Within ML-r²SCAN, Ba1 Ga3 La1 O7 in Cmm2 is found to have a mean sound speed of 3.19 km s⁻¹.
Ca1 Mg10 Sc1 Zn2 in Pm was studied in ML-r²SCAN, where its mean sound speed equals 3.32 km s⁻¹.